Machine-learning estimates, not calculations

surrogate r2SCAN+rVV10 run on TaTe2(20-1) (C2/m)/Ti2GaC(0001) (P63/mmc) finished: work of separation W_sep = 2.29 J m-2
surrogate r2SCAN+rVV10 run on Sn(101) (I41/amd)/Ba3V2O8(0001) (R-3m) (remark: this method failed a lab check: work of separation) finished: work of separation W_sep = 0.39 J m-2
surrogate r2SCAN+rVV10 run on Ir4Si5(001) (P21/m)/Pr2O2S(0001) (P-3m1) (remark: this method failed a lab check: work of separation) finished: work of separation W_sep = 1.58 J m-2
surrogate r2SCAN+rVV10 run on Im-3m Ra(110) on Pnma HfSi(001) finished: work of separation W_sep = 1.23 J m-2
surrogate r2SCAN+rVV10 run on I4/mmm Gd2BiO2(103) on P6/mmm BaAg5(10-10) finished: work of separation W_sep = 1.15 J m-2
surrogate r2SCAN+rVV10 run on Pd(111) (Fm-3m)/CdAs2O6(10-10) (P-31m) (remark: this method failed a lab check: work of separation) finished: work of separation W_sep = 1.41 J m-2
surrogate r2SCAN+rVV10 run on Hf3AlN(010) (Cmcm)/Mo(110) (Im-3m) finished: work of separation W_sep = 4.92 J m-2
surrogate r2SCAN+rVV10 run on P-3m1 Ta2C(10-10) on P-3m1 HfSe2(0001) (remark: this method failed a lab check: work of separation) finished: work of separation W_sep = 1.81 J m-2
surrogate r2SCAN+rVV10 run on LaCuO2(01-12) (R-3m)/BiVO4(110) (C2/c) finished: work of separation W_sep = 1.01 J m-2
surrogate r2SCAN+rVV10 run on I4/mmm Y2BiO2(001) on Fd-3m Ca2Ta2O7(100) (remark: this method failed a lab check: work of separation) finished: work of separation W_sep = 1.81 J m-2
surrogate r2SCAN+rVV10 run on Y2C3(100) (I-43d)/ScSb(100) (Fm-3m) finished: work of separation W_sep = 1.55 J m-2
surrogate r2SCAN+rVV10 run on Nb3Si(100) (P42/n)/Pd7Se4(100) (P21212) finished: work of separation W_sep = 4.19 J m-2
surrogate r2SCAN+rVV10 run on P63/mmc PtSb(10-10) on P21/c TlAsS2(001) (remark: this method failed a lab check: work of separation) finished: work of separation W_sep = 0.41 J m-2
surrogate r2SCAN+rVV10 run on MoS2(0001) (R3m)/GdScO3(100) (Pnma) finished: work of separation W_sep = 0.46 J m-2
surrogate r2SCAN+rVV10 run on NbSe2(0001) (P63/mmc)/ZrGe(010) (Pnma) finished: work of separation W_sep = 1.48 J m-2
surrogate r2SCAN+rVV10 run on NiAl(110) (Pm-3m)/CeO2(110) (Fm-3m) (remark: this method failed a lab check: work of separation) finished: work of separation W_sep = 1.32 J m-2
surrogate r2SCAN+rVV10 run on Th2N2Te(101) (I4/mmm)/SrMg2Sb2(0001) (P-3m1) finished: work of separation W_sep = 0.89 J m-2
surrogate r2SCAN+rVV10 run on TiAlN2(001) (P4/mmm) [rock salt (100)]/WB2(10-12) (P63/mmc) finished: work of separation W_sep = 3.48 J m-2
surrogate r2SCAN+rVV10 run on Ti3AlN(100) (Pm-3m)/YSb(100) (Fm-3m) finished: work of separation W_sep = 1.51 J m-2
surrogate r2SCAN+rVV10 run on NbC(100) (Fm-3m)/SnF4(001) (I4/mmm) (remark: this method failed a lab check: work of separation) finished: work of separation W_sep = 0.79 J m-2
surrogate r2SCAN+rVV10 run on Pm-3m TmIn3(110) on P63/mmc AuSn(10-11) finished: work of separation W_sep = 2.07 J m-2
surrogate r2SCAN+rVV10 run on In(101) (I4/mmm)/TiAl(110) (P4/mmm) finished: work of separation W_sep = 2.03 J m-2
surrogate r2SCAN+rVV10 run on Nb3Pt(111) (Pm-3n)/Fe(111) (Im-3m) finished: work of separation W_sep = 5.51 J m-2
surrogate r2SCAN+rVV10 run on TiSi2(010) (Fddd)/WB(001) (I41/amd) finished: work of separation W_sep = 3.28 J m-2